- Hf6Zn6O (hafnium zinc oxide) in Fd-3m, (111) face: ML-DFT-r2SCAN surface energy σ 1.79 J/m²
- BeInAsTe in C2/m: ML-r2SCAN+rVV10 ΔH_f -0.37 eV per atom
- junction between Hg0.5Zn0.5Te and In0.4375Al0.5625Sb grown on InAs(001): ML-HSE06 + spin-orbit coupling (remark: this method failed a lab check) valence-band offset (Hg0.5Zn0.5Te minus In0.4375Al0.5625Sb) -0.21 eV
- Cu3GaSe4 (copper gallium selenide) in I-42m, neutral Cu monovacancy (VCu), in the copper-rich limit: ML-DFT-r2SCAN defect formation enthalpy ΔH_f 1.42 eV